Estimates, from a fitted model

ML-estimated enthalpy of formation from the elements [eV/atom]:
Bi0.94Sb0.06: 0.01
Mn3Zr: -0.20
Pt5MgSe: -0.42
Ni8Mn4Ce: -0.23
Ho2Ge8O19: -2.35
TlSbTeO6: -1.31
InAg: -0.07
Lu2Zr3P6O24: -3.17
BrH4O4V: -1.33
Y2BaS4: -2.46
SbSCl [Pnma]: -0.61
Sm0.5La0.5CoO2.982: -2.57
CaH4I2O2: -1.34
Cu2CdS2: -0.45
Nb3AgAs4O18: -1.92
Co2In3: -0.03
K18Te3Cd2O20: -1.66
indium trichloride: -1.40
Pr3Co2Cu4Bi5O18: -1.77
SH2Cl6: -0.35
CdZrO3: -2.81
Ti2B2O7 [Fd-3m]: -2.97
NaAs: -0.40
RhTiF7: -2.71